These calculated values have been blurred a little, so none is exact.

Going by approximate r2SCAN (VASP, on a learned potential's structure, coarse mesh), the segregation energy normalised per defect for the C-doped Cu Σ9(221) grain boundary (interstitial site 3) should be -0.46 eV.
The approximate PBE0 functional places the E_b (energy released on pairing) for F_O^- + V_O^0 ⇌ (F_O-V_O)^- for a F_O-V_O pair in N2 O1 Si2 (#36) at about -0.05 eV.
Our approximate HSE06 hybrid DFT estimate of the donor ionization energy (0/+) for interstitial F in InGaZnO4 (P2/m, an ordered alloy) (remark: F_i(+1) can rearrange into a lower defect; F_i can rearrange into a lower defect) is about 2.72 eV.
This section concerns the interface of β-Al0.5Ga1.5O3 with β-Al0.5In0.25Ga1.25O3, (−201) orientation, at the in-plane lattice constant of β-Al0.5In0.25Ga1.25O3 (remark: this method failed a lab check: barrier for holes), whose valence band offset (β-Al0.5Ga1.5O3 relative to β-Al0.5In0.25Ga1.25O3) in approximate dielectric-dependent hybrid with spin–orbit coupling is -0.1 eV.
If you need the conduction band offset (In0.75Al0.25As0.125Sb0.875 relative to Hg0.5Mg0.5Se0.125Te0.875) for the interface of Hg0.5Mg0.5Se0.125Te0.875 with In0.75Al0.25As0.125Sb0.875, (110) orientation, at the in-plane lattice constant of InSb (remark: this method failed a lab check: barrier for electrons), approximate HSE06 with spin–orbit coupling gives about -0.52 eV.
The approximate r2SCAN meta-GGA value of the E_mig for 3D diffusion for vacancy-mediated Be diffusion on the In sublattice in bixbyite In2O3 (q=-4) (remark: The guest and the vacancy have formal charges of one sign, so they may repel, and be kept together only by the definition) is about 1.50 eV.
The approximate HSE06 with spin–orbit coupling number for the energy of segregation from the bulk of S for Ge in the film (site 8, with 9 Ti as neighbours) at a contact of amorphous Ti0.62(Si,Ge)0.38 on Si0.5Ge0.5, sample 3 is about -3.0 eV.
Based on approximate r2SCAN+rVV10 with HSE06 band edges, the conduction band offset (SnS relative to MoSSe) for SnS on MoSSe is estimated at about 0.4 eV.
The value we adopt for the approximate r2SCAN meta-GGA E_seg (relative to bulk Si0.5Ge0.5) of Cu_i at the Si0.5Ge0.5/Si(111) heterointerface (1.95×10¹⁴ per cm²) (remark: another sort of site lies lower; the alloy is an ordered stand-in) is -0.2 eV.
The approximate r2SCAN+rVV10 with HSE06 band edges result for the valence band offset (Ba2BiSbO6 relative to CuAlTe2) of R-3 Ba2BiSbO6(11-20) on I-42d CuAlTe2(110) is about -0.18 eV.
With approximate r2SCAN meta-GGA, the (-/+) transition level above the valence band for a C_O-H_i pair in ferroelectric orthorhombic HfO2 is about 1.8 eV.
